ZrO2 with a largely disordered HfNi metal gate was studied in ML-r²SCAN (remark: a learned potential made the glass), where its unrelaxed work of separation equals 4.53 J/m².

Within ML-r²SCAN, HfO2 with a Co3Cr metal gate (remark: a learned potential made the glass) is found to have a unrelaxed work of separation of 2.33 J/m².

Within ML-r²SCAN, Ga3Ir on amorphous Al2O3 (remark: a learned potential made the glass) is found to have a unrelaxed work of separation of 0.82 J/m².

HfO2 with a Ni3Be metal gate was studied in ML-r²SCAN (remark: a learned potential made the glass), where its unrelaxed work of separation equals 2.44 J/m².

ZrO2 with a crystalline HfAlC2 metal gate, with 4.5 O/nm² at the interface was studied in ML-r²SCAN (remark: a learned potential made the glass), where its unrelaxed work of separation equals 3.94 J/m².

HfO2 with a largely disordered Zn3Zr metal gate was studied in ML-r²SCAN (remark: a learned potential made the glass), where its unrelaxed work of separation equals 2.45 J/m².

SiBi on amorphous SiO2 was studied in ML-r²SCAN (remark: a learned potential made the glass), where its unrelaxed work of separation equals 0.19 J/m².

Within ML-r²SCAN, Al3Pt on amorphous HfSiO4 (remark: a learned potential made the glass) is found to have a unrelaxed work of separation of 1.32 J/m².

Within ML-r²SCAN, HfSiO4 with a HfTa metal gate (remark: a learned potential made the glass) is found to have a unrelaxed work of separation of 2.81 J/m².

Within ML-r²SCAN, HfO2 with a crystalline FeW metal gate, with 4.5 O/nm² at the interface (remark: a learned potential made the glass) is found to have a unrelaxed work of separation of 2.91 J/m².

SiO2 with a crystalline Ti3ZrN4 metal gate was studied in ML-r²SCAN (remark: a learned potential made the glass), where its unrelaxed work of separation equals 0.94 J/m².

Within ML-r²SCAN, ZrO2 with a ZnBa metal gate (remark: a learned potential made the glass) is found to have a unrelaxed work of separation of 2.45 J/m².

Within ML-r²SCAN, HfSiO4 with a Ni3Ta metal gate (remark: a learned potential made the glass) is found to have a unrelaxed work of separation of 1.25 J/m².

Within ML-r²SCAN, HfSiO4 with a crystalline TaSiC2 metal gate, with 2 O/nm² at the interface (remark: a learned potential made the glass) is found to have a unrelaxed work of separation of 2.03 J/m².

Within ML-r²SCAN, largely disordered TaY on amorphous HfO2 (remark: a learned potential made the glass) is found to have a unrelaxed work of separation of 4.15 J/m².

AlAu on amorphous HfSiO4 was studied in ML-r²SCAN (remark: a learned potential made the glass), where its unrelaxed work of separation equals 1.12 J/m².

Within ML-r²SCAN, Al2O3 with a NbPt metal gate, with 4.5 O/nm² at the interface (remark: a learned potential made the glass) is found to have a unrelaxed work of separation of 2.70 J/m².

crystalline Nb3AlN4 on amorphous HfO2 was studied in ML-r²SCAN (remark: a learned potential made the glass), where its unrelaxed work of separation equals 2.37 J/m².

Within ML-r²SCAN, ZrO2 with a crystalline ScTaC2 metal gate, with 2 O/nm² at the interface (remark: a learned potential made the glass) is found to have a unrelaxed work of separation of 4.32 J/m².

ZrO2 with a V3Cr metal gate was studied in ML-r²SCAN (remark: a learned potential made the glass), where its unrelaxed work of separation equals 3.70 J/m².

HfSiO4 with a Lu3Y metal gate was studied in ML-r²SCAN (remark: a learned potential made the glass), where its unrelaxed work of separation equals 3.55 J/m².

Within ML-r²SCAN, HfO2 with a crystalline Hf3IrC4 metal gate, with 2 O/nm² at the interface (remark: a learned potential made the glass) is found to have a unrelaxed work of separation of 3.63 J/m².

Within ML-r²SCAN, SiO2 with a BaOs metal gate (remark: a learned potential made the glass) is found to have a unrelaxed work of separation of 2.08 J/m².

HfSiO4 with a Mo3Ba metal gate was studied in ML-r²SCAN (remark: a learned potential made the glass), where its unrelaxed work of separation equals 1.95 J/m².

Within ML-r²SCAN, HfO2 with a crystalline Mo3PdC4 metal gate, with 7 O/nm² at the interface (remark: a learned potential made the glass) is found to have a unrelaxed work of separation of 2.60 J/m².

crystalline Zr3HfN4 on amorphous Al2O3 with 2 O/nm² between them was studied in ML-r²SCAN (remark: a learned potential made the glass), where its unrelaxed work of separation equals 3.43 J/m².

ZrTa on amorphous ZrO2 was studied in ML-r²SCAN (remark: a learned potential made the glass), where its unrelaxed work of separation equals 3.98 J/m².

SiO2 with a Nb3Sc metal gate was studied in ML-r²SCAN (remark: a learned potential made the glass), where its unrelaxed work of separation equals 3.13 J/m².

Within ML-r²SCAN, ZrO2 with a largely disordered Mo3La metal gate (remark: a learned potential made the glass) is found to have a unrelaxed work of separation of 3.79 J/m².

Within ML-r²SCAN, In3Au on amorphous Al2O3 with 4.5 O/nm² between them (remark: a learned potential made the glass) is found to have a unrelaxed work of separation of 2.36 J/m².

Within ML-r²SCAN, Al2O3 with a crystalline CrMo metal gate (remark: a learned potential made the glass) is found to have a unrelaxed work of separation of 2.53 J/m².

Within ML-r²SCAN, Al2O3 with a Ti3Mo metal gate, with 7 O/nm² at the interface (remark: a learned potential made the glass) is found to have a unrelaxed work of separation of 2.44 J/m².